Predictions of a model fitted to DFT for real and hypothetical materials (not simulated directly).

According to ML-DFT-r2SCAN, Y2Ir3SnSi4 [P-4m2] has a modulus of rigidity (G) of 45 GPa.